Properties predicted by machine learning (not calculations):

compound  theory  remark  barrier height ΦBn [eV]
cubic TmIn₃(110)/cubic BP(110)  ML-r2SCAN+rVV10 with HSE06 band edges  this method failed a lab check; 4f levels left out  1.29
R-3m PtCoO2(01-12) on F-43m ScPtSb(110)  ML-r2SCAN+rVV10 with HSE06 band edges  this method failed a lab check  0.91